Machine-learning estimates, not calculations

When the 1NN complex of one B atom in place of a host Si atom with the Mg_Si substitutional defect in diamond cubic Si in Fd-3m is calculated with ML-HSE06 (remark: shallow levels aren't counted), the E(-1/-2) − E_VBM is 0.89 eV.
We ran ML-predicted HSE06 on Se on O's site next to interstitial Li in monoclinic HfO2 and found that its charge-conserving binding energy for Se_O(+4) + Li_i(+1) → Se_O–Li_i(+5) is -0.5 eV.
We ran surrogate HSE06 on the Nb-on-Al substitution with Li substituting for Al as its nearest neighbour in α-Al2O3 and found that its binding energy (positive if they attract) (Li_Al(-1) + Nb_Al(+2) → Li_Al–Nb_Al(+1)) is 1.38 eV.
When one Ni atom in place of a host Zr atom adjacent to a single Ge atom replacing Zr in monoclinic ZrO2 in P21/c is calculated with ML-estimated HSE06 (remark: shallow levels aren't counted), the position of the -1/-2 level above the VBM is 1.7 eV.